Surrogate-model predictions

When Be in an interstitial position adjacent to vanadium in an interstitial position in monoclinic HfO2 is calculated with surrogate HSE06 (remark: shallow levels aren't counted), the transition level above valence band (+3/+2) is 3.5 eV.